Fd-3m Gd2Sn2O7(110) on P312 SrGeTeO6(11-22) by ML-r²SCAN+rVV10 with HSE06 band edges (remark: 4f levels left out) → valence-band edge of Gd2Sn2O7 above that of SrGeTeO6 0.81 eV
LiI(100) (Fm-3m)/AlInP2(112) (P-4m2) [zincblende (110)] by ML-r²SCAN+rVV10 with HSE06 band edges → valence-band edge of LiI above that of AlInP2 -1.06 eV
a-SiO2/(Be,Yb)Ox/a-HfO2 (interlayer with Be:Yb = 50:50 and 10.9×10¹⁴ cations cm⁻²) by ML-DFT-r2SCAN (remark: a learned potential made the glass; this method failed a lab check; the HfO2 is largely crystalline) → ΔVT -0.139 V
Ca2NdNbO6 (R3, No. 146) by ML-DFT-r2SCAN → low-frequency dielectric constant 20.5
Rb10Be5Po6Te4 (P63mc, No. 186) by ML-DFT-r2SCAN → estimated band-gap energy 2.15 eV
NiPtP (Pmn21, No. 31), (010)-oriented surface by ML-DFT-r2SCAN → work function φ 5.18 eV
Ba2SrWO6 (Fm-3m, No. 225) by ML-PBEsol+U → high-frequency dielectric constant 4.35
Y6Bi17WO36 (P1, No. 1) by ML-DFT-HSE06 → high-frequency dielectric constant 5.15
La3N2S (P-3m1, No. 164) by ML-DFT-r2SCAN → bulk modulus K 108 GPa
Sc2Mg3Hf2 (Cmmm, No. 65) by ML-DFT-r2SCAN → shear modulus 34.0 GPa
CaTi in contact with a-HfSiO4 by ML-DFT-r2SCAN (remark: a learned potential made the glass) → rigid work of separation 2.77 J/m^2
Nb4Si3 (I-43d, No. 220), (110)-oriented surface by ML-DFT-r2SCAN → work function φ 4.08 eV
Ba2Ni3Ge (Fmmm, No. 69) by ML-DFT-r2SCAN → ΔEf -0.18 eV/atom
Se4O9 (R-3, No. 148) by ML-DFT-HSE06 → high-frequency dielectric constant 3.53
La13Ag2 (P-1, No. 2) by ML-DFT-r2SCAN → ħω_p 1.84 eV
single-layer Sb2Te3 supported on Pb(100) by ML-r²SCAN+rVV10 with HSE06 band edges (remark: this method failed a lab check) → electron injection barrier -0.22 eV
YGe2Mo5N5 (I4/mmm, No. 139), (112)-oriented surface by ML-DFT-r2SCAN → surface energy 1.53 J/m^2
aluminum germanium lanthanum oxynitride glass (Al0.38Ge0.38La0.24O1.358N0.221) by an ML model of a learned potential → density 4.32 g/cm3
ZrMnMo (Imma, No. 74), (013)-oriented surface by ML-DFT-r2SCAN → work function φ 3.82 eV
non-crystalline Fe–Al–Cr–B (51 at.% Fe, 19 at.% Al, 8 at.% Cr and 22 at.% B) by ML-DFT-r2SCAN (remark: a learned potential made the glass) → ΔEf -0.01 eV/atom
Pb5O4(SO4) (P21/c, No. 14) by ML-DFT-r2SCAN → effective mass (holes) 4.0 mₑ
CdS/AlAs0.8125P0.1875 on GaSb(001) by ML-HSE06+SOC (remark: this method failed a lab check) → valence-band edge of CdS above that of AlAs0.8125P0.1875 -1.05 eV
Ti0.63Hf0.32Sr0.05Ox glass by ML-DFT-r2SCAN (remark: a learned potential made the glass) → DC dielectric constant 24.8
NbZr in contact with a-HfSiO4 by ML-DFT-r2SCAN (remark: a learned potential made the glass; this method failed a lab check) → metal gate effective work function 3.97 eV